{"compound": "Pt (111) coating on quartz-structured SiO2 (0001)", "method": "ML-r2SCAN+rVV10", "remark": "this method failed a lab check", "work of separation [J m-2]": 0.38}
{"compound": "Y(0001) on WC-ended W2C(110) (ζ-Fe2N structure)", "method": "ML-r2SCAN+rVV10", "remark": "this method failed a lab check", "work of separation [J m-2]": 3.94}
{"compound": "Mo(110) on Ti2N(110) (anti-rutile structure)", "method": "ML-r2SCAN+rVV10", "remark": "this method failed a lab check", "work of separation [J m-2]": 3.79}
{"compound": "Au (111) coating on Bi2O3 (−101)", "method": "ML-r2SCAN+rVV10", "remark": "this method failed a lab check", "work of separation [J m-2]": 0.64}
{"compound": "AgMg (110) coating on polar orthorhombic hafnia-structured ZrO2 (100)", "method": "ML-r2SCAN+rVV10", "remark": "this method failed a lab check", "work of separation [J m-2]": 1.23}
{"compound": "Mo (110) coating on LaInO3 (100)", "method": "ML-r2SCAN+rVV10", "remark": "this method failed a lab check", "work of separation [J m-2]": 2.73}
{"compound": "CuPd (110) coating on InTaO4 (010)", "method": "ML-r2SCAN+rVV10", "remark": "this method failed a lab check", "work of separation [J m-2]": 1.39}
{"compound": "Al3Sc (111) coating on YF3 (010)", "method": "ML-r2SCAN+rVV10", "remark": "this method failed a lab check", "work of separation [J m-2]": 0.41}
{"compound": "Ni (111) coating on GaPO4 (01−12)", "method": "ML-r2SCAN+rVV10", "remark": "this method failed a lab check", "work of separation [J m-2]": 1.11}
{"compound": "CuAu (101) coating on LiGaO2 (010)", "method": "ML-r2SCAN+rVV10", "remark": "this method failed a lab check", "work of separation [J m-2]": 1.11}
{"compound": "CuAu (101) coating on VN (110)", "method": "ML-r2SCAN+rVV10", "remark": "this method failed a lab check", "work of separation [J m-2]": 2.44}
{"compound": "TiAl (101) coating on Ta-terminated Ta2N (0001)", "method": "ML-r2SCAN+rVV10", "remark": "this method failed a lab check", "work of separation [J m-2]": 4.77}
{"compound": "Pt (111) coating on Bi2O3 (−101)", "method": "ML-r2SCAN+rVV10", "remark": "this method failed a lab check", "work of separation [J m-2]": 1.10}
{"compound": "In(101) on PdCoO2(01−12) (delafossite structure)", "method": "ML-r2SCAN+rVV10", "remark": "this method failed a lab check", "work of separation [J m-2]": 1.65}
{"compound": "Fe (110) coating on B-terminated ZrB2 (0001)", "method": "ML-r2SCAN+rVV10", "remark": "this method failed a lab check", "work of separation [J m-2]": 5.67}
{"compound": "Ni(111) on W2C(101) (ζ-Fe2N structure)", "method": "ML-r2SCAN+rVV10", "remark": "this method failed a lab check", "work of separation [J m-2]": 4.27}